formula  symmetry  system  method  remark  formation energy with Fermi level at valence band top (charge +2) [eV]
SrS  Fm-3m  O on S's site, in the growth that favours it most  ML-r2SCAN+rVV10 with HSE06 band edges  further charges may be stable  1.03
Sc2(CN2)3  R-3c  interstitial P, in the growth that favours it most  ML-r2SCAN with HSE06 band edges  further charges may be stable  -0.06